Within ML-r²SCAN+rVV10, monoclinic Pt3IrTe8 [C2/m] is found to have an estimated bandgap energy of 0.00 eV.

amorphous P8Ge7As35Se50 was studied in ML-r²SCAN+rVV10 (remark: a learned potential made the glass), where its ΔE_f equals -0.03 eV/atom.

Within ML-r²SCAN on a learned potential's paths, iron vacancy diffusion in cubic NiFe7 [Fm-3m] (path: the easiest) is found to have a diffusion energy barrier of 0.67 eV.

Within ML-r²SCAN+rVV10 with HSE06 band edges, the Fd-3m NdMg2(111)/P-3m1 SrZn2P2(10-11) interface (remark: this method failed a lab check; 4f levels left out) is found to have an electron barrier height of 0.48 eV.

triclinic CuAcLaSi3O9 [P-1] was studied in ML-r²SCAN, where its estimated bandgap energy equals 1.57 eV.

Within ML-r²SCAN+rVV10, non-crystalline (P2O5)0.478(Ta2O5)0.261(ZrO2)0.261 (remark: a learned potential made the glass) is found to have a ΔE_f of -2.75 eV/atom.

The (100) surface of Mn3Pt [Pm-3n] was studied in ML-PBEsol, where its vacuum work function equals 4.53 eV.

largely disordered AgRe in contact with amorphous Al2O3 was studied in ML-r²SCAN (remark: a learned potential made the glass; this method failed a lab check), where its metal gate effective work function equals 4.13 eV.

Within ML-r²SCAN+rVV10, a film of P-4m2 Ga2AsP(001) [zincblende (100)] on F-43m CuCl(100) (remark: this method failed a lab check) is found to have a separation work of 1.20 J/m^2.

Within ML-r²SCAN, tetragonal LuRh2Ge2 (103) [I4/mmm] is found to have a vacuum work function of 4.41 eV.

Within ML-r²SCAN, one beryllium and one manganese atom with their lattice sites swapped in rhombohedral Tc2MnBe16 [R3m] (charge: 0) is found to have a site-exchange energy for two neighboring atoms of -0.18 eV.

non-crystalline (ZrO2)0.549(Nb2O5)0.22(SiO2)0.232 was studied in ML-r²SCAN with HSE06's shift (remark: a learned potential made the glass; this method failed a lab check), where its estimated band gap energy by the Tauc method equals 4.46 eV.

Within ML-r²SCAN, rhombohedral RhTi15S32 [R3m] is found to have a B_0 of 53 GPa.

tetragonal CsGePbBi [I4_1/a] (temperature: 300) was studied in ML-r²SCAN, where its direction-averaged phonon thermal conductivity of the isotopically pure crystal at 300 K from the Boltzmann transport equation with r2SCAN equals 0.290 W m-1 K-1.

the interface of Ge with Mg0.6875Hg0.3125S (substrate: GaAs(001)) was studied in ML-HSE06 + SOC (remark: this method failed a lab check), where its valence band offset (first layer relative to the second layer) equals 2.08 eV.

Within ML-r²SCAN, a neutral nitrogen vacancy in monoclinic Ta7VN12 [Pm] (N-rich chemical potentials) is found to have an E_f of 1.66 eV.

Pt3Sn(111) on TaB(101) (CrB structure) was studied in ML-r²SCAN+rVV10 (remark: this method failed a lab check), where its ideal work of separation (W_sep) equals 3.83 J/m^2.

One niobium and one scandium atom with their lattice sites swapped in monoclinic ScNb2O6 [P2_1/c] (charge: 0) was studied in ML-r²SCAN, where its site-exchange energy for two neighboring atoms equals -0.32 eV.

Within ML-r²SCAN, trigonal Ta3Fe8Si (10-10) [P3m1] is found to have an E_surf of 2.66 J/m^2.

tetragonal WPdAu [P4/nmm] was studied in ML-r²SCAN, where its modulus of rigidity equals 54 GPa.

Within an ML model of the study of adsorption in HSE06 (starting from r²SCAN's structures), cubic PdCo (110) [Pm-3m] is found to have a hybrid-DFT (HSE06) adsorption energy for *H of -0.53 eV.

In2AlCrSe6 [C2/c] was studied in ML-HSE06, where its estimated bandgap energy equals 1.32 eV.

Within ML-r²SCAN with HSE06's shift, amorphous Pb30Ti28La25Ta17 oxide (remark: a learned potential made the glass; this method failed a lab check) is found to have an estimated band gap energy by the Tauc method of 3.74 eV.

In0.8125Ga0.1875As/In0.6875Al0.3125As0.375Sb0.625 on InP(001) was studied in ML-HSE06 + SOC (remark: this method failed a lab check), where its valence band offset (first layer relative to the second layer) equals -0.56 eV.